Output of a DFT surrogate for materials that may not exist (not first-principles results).

In2O3-SnO2-Al2O3 glass (molar ratio 42.1:41.3:16.7) by ML-r2SCAN+rVV10 (remark: a learned potential made the glass) => E 119 GPa
Al2O3-SiO2-MgO glass (molar ratio 37:42.5:20.5) by ML-r2SCAN+rVV10 (remark: a learned potential made the glass) => E 113 GPa
Se77Te14Sb9 glass by ML-r2SCAN+rVV10 (remark: a learned potential made the glass) => E 14.8 GPa
non-crystalline W65Ir30Pt5 by ML-r²SCAN (remark: a learned potential made the glass; the modulus is about 15% above a fully relaxed glass's) => E 221 GPa
amorphous Si38Ti26N24Sr12 oxynitride with 47% N by ML-r2SCAN+rVV10 (remark: a learned potential made the glass) => E 122 GPa
Si0.3N0.52H0.18 glass (density 2.571 g/cm³) by ML-r2SCAN+rVV10 (remark: a learned potential made the glass) => E 190 GPa
amorphous B50Ta34H16 at 2.968 g/cm³ by ML-r2SCAN+rVV10 (remark: a learned potential made the glass) => E 459 GPa
La0.79Ta0.21O0.6N0.74 glass by ML-r2SCAN+rVV10 (remark: a learned potential made the glass) => E 76 GPa
GeO2-doped SiO2 glass (18 mol% GeO2) by ML-r2SCAN+rVV10 (remark: a learned potential made the glass) => E 64 GPa
amorphous P17Te83 by ML-r2SCAN+rVV10 (remark: a learned potential made the glass) => E 19.8 GPa
Si0.95Al0.05O0.49N0.99 glass by ML-r2SCAN+rVV10 (remark: a learned potential made the glass) => E 202 GPa
Ge81In19 glass by ML-r2SCAN+rVV10 (remark: a learned potential made the glass) => E 69 GPa
Al2O3-La2O3 glass (39 mol% La2O3, balance Al2O3) by ML-r2SCAN+rVV10 (remark: a learned potential made the glass) => E 100 GPa
Te71B24N5 glass by ML-r²SCAN (remark: a learned potential made the glass; the modulus is about 15% above a fully relaxed glass's) => E 21.9 GPa
amorphous Te71Hf29 oxide by ML-r2SCAN+rVV10 (remark: a learned potential made the glass) => E 57 GPa
Hf0.7Al0.22Zr0.08O1.26N0.42 glass by ML-r2SCAN+rVV10 (remark: a learned potential made the glass) => E 161 GPa